Calculated results with some random noise added

According to approximate HSE06, a complex of oxygen-site fluorine and a zirconium vacancy in ordered Hf$_{0.5}$Zr$_{0.5}$O$_{2}$ (Pc) (alloy in an ordered configuration) (remark: the host may rearrange around F_O–v_Zr(0); F_O–v_Zr can rearrange into a lower defect; v_Zr(0) can rearrange into a lower defect; the host may rearrange around v_Zr(0); v_Zr can rearrange into a lower defect) has an E$_{bind}$ for neutral defects (isolated defects minus complex) of 4.68 eV.